Estimated by a model fitted to DFT

Crystal	Functional	Remark	Work of interfacial separation [J m⁻²]
orthorhombic IrGe(011) grown on fcc Rh(111)	ML-predicted r²SCAN+rVV10	-	3.4
cubic V3Sb(111) grown on cubic Mo3Ge(111)	ML-predicted r²SCAN+rVV10	-	5.63
cubic YPt3(110) grown on tetragonal InGaP2(112) [zincblende (110)]	ML-predicted r²SCAN+rVV10	this method failed a lab check: work of separation	3.44
cubic Ge(100) grown on β-YSF(10-10)	ML-predicted r²SCAN+rVV10	-	0.66
Pm-3m TmIn3(110) on P63/mmc Zn(0001)	ML-predicted r²SCAN+rVV10	-	1.58
orthorhombic IrSi(010) grown on hexagonal Ta3AlC2(0001)	ML-predicted r²SCAN+rVV10	-	5.07
orthorhombic CaAg(010) grown on orthorhombic Ag3Sn(001)	ML-predicted r²SCAN+rVV10	-	1.79
orthorhombic Ta3S2(010) grown on tetragonal TiAl(101)	ML-predicted r²SCAN+rVV10	-	1.64